Estimated by a model fitted to DFT

## TiSi2 (Fddd), Br(Ti) diffusing via V(Ti), C54
estimated r2SCAN results
migration energy: 3.84 eV

## silicon, interstitial Ta atom, q = +2
ML-estimated r2SCAN results
long-range migration barrier: 2.39 eV

## zinc-blende InP, S on interstitial sites with charge -2
ML-r2SCAN results
migration barrier: 1.14 eV

## MgO (Fm-3m), Cu migration by the interstitial mechanism, rock-salt, charge +2
ML-predicted r2SCAN results
long-range migration barrier: 0.63 eV

## CaF2 (Fm-3m), N_F bound to a nearest-neighbour F vacancy [+1], fluorite-type
surrogate r2SCAN results
diffusion barrier: 1.29 eV

## zinc-blende CdTe, Ge interstitial [+2]
surrogate HSE06 results
diffusion barrier: 0.85 eV

## ZnTe (F-43m), mobile interstitial Fe with charge 0, zinc-blende
estimated HSE06 results
activation energy for migration: 0.53 eV

## rock-salt TiN, Ti-site As with an adjacent Ti vacancy
estimated r2SCAN results
kinetic barrier to long-range diffusion: 3.35 eV

## MoS2 (P63/mmc), interstitially diffusing P in the -1 charge state, bulk 2H
ML-HSE06 results
migration barrier: 0.99 eV

## La2O3 (P-3m1), interstitial Br diffusion, hexagonal, charge -1
ML-predicted r2SCAN results
long-range migration barrier: 0.87 eV

## BAs (F-43m), interstitially diffusing Cd [+2], zinc-blende
estimated HSE06 results
migration enthalpy: 1.38 eV

## 4H-SiC, N_Si with a neighbouring V_Si in charge state -1
ML-estimated r2SCAN results
migration barrier: 5.15 eV

## ZnSe, S on interstitial sites in the -2 charge state, zinc-blende
ML-r2SCAN results
energy barrier for diffusion (excluding formation): 1.22 eV

## GeO2 (P3121), Mn migration by the interstitial mechanism, α-quartz, charge +1
ML-estimated HSE06 results
rate-limiting migration barrier: 0.28 eV

## BeO, Y in interstitial configuration [+3], wurtzite
ML-r2SCAN results
migration barrier: 2.06 eV

## GaP (F-43m), C migration by the vacancy mechanism, zinc-blende, on P's site, paired with a vacancy of P, charge 0
surrogate r2SCAN results
diffusion barrier: 2.63 eV